Surrogate-model predictions

corundum (alumina), nearest-neighbor $\mathrm{Li_{Al}}$–$\mathrm{Si_{Al}}$ pair | surrogate HSE06 | association energy (positive means attraction) for neutral pair from neutral constituents: 7.26 eV
indium phosphide, nearest-neighbor $\mathrm{Si_{In}}$–$\mathrm{Cu_{i}}$ pair | surrogate HSE06 | association energy (positive means attraction) for neutral pair from neutral constituents: -0.26 eV